Read every value below as a machine-learned estimate of what the stated method would give, not as a calculation or measurement. Some random noise has been added.

What does estimated r2SCAN give for the dopant segregation energy (best interface site relative to the semiconductor interior, negative if the interface is preferred) of Pt2Ge on Si(111) with a substitutional Mg atom at the interface (remark: an idealized interface)? -3.1 eV.
With the estimated r2SCAN functional, the bulk-to-interface transfer energy (dopant energy at the best interface site minus that in the semiconductor) for an extra F atom between lattice sites at the interface between Ti2In5 and Si(001) (remark: an idealized interface) works out to -2.2 eV.
The estimated r2SCAN prediction for the work of separation (relaxed, with the impurity staying on whichever surface gives the lower energy) of a film of Co(0001) on Ga2O3(100) (β-gallia structure) with Cl at an areal density of 7.6 nm^-2 at the interface (remark: not checked against measurements) is 0.2 J/m2.
The estimated HSE06 result for the neutral-pair binding energy (positive when the pair is more stable than its separate neutral parts) of interstitial Na and interstitial N on neighbouring sites in InGaAs2 is about 1.50 eV.
